Properties predicted by machine learning for possibly hypothetical materials:

Task: estimate the ML-r2SCAN meta-GGA result for Bi3RhC2Cl4 in P-3m1.
Answer: modulus of rigidity (G) 13.7 GPa

Q: What does ML-r2SCAN meta-GGA give for SrCaSc2O5 in P4/mmm?
A: The mh* is 1.46 mₑ.

Task: estimate the ML-RPBE result for a (0 0 1)-oriented Ga3 Mn3 V2 surface in No. 71.
Answer: work function 4.15 eV

Task: estimate the ML-r2SCAN meta-GGA result for calcium metavanadate (CaV2O6) in No. 62.
Answer: orientation-averaged linear expansion coefficient α(300 K) 11.7 ppm/°C